Estimates, from a fitted model

Columns: ML-estimated longitudinal acoustic velocity [km/sec]; ML-estimated Debye temperature [K]; ML-estimated formation energy [eV/atom]; ML-estimated thermal conductivity [W/(m K)]
DyAgSe<sub>2</sub>, 3.5, 201, -1.4, 0.87
InSiS<sub>3</sub>, 4.0, 248, -0.77, 1.61
Mn<sub>2</sub>Ge<sub>0.96</sub>Sn<sub>0.04</sub>O<sub>4</sub>, 6.3, 478, -2.1, 3.65
B<sub>4</sub>N, 15, 1400, -0.45, 95
Ag<sub>18</sub>As<sub>15</sub>Ni<sub>6</sub>Pr<sub>4</sub>Yb, 3.9, 221, -0.40, 9.5
CrGeO<sub>3</sub>, 6.7, 528, -2.1, 8.3
CoPb, 3.8, 249, 0.14, 11.9
Sb<sub>0.02</sub>Ge<sub>0.98</sub>, 4.8, 343, 0.00, 13.5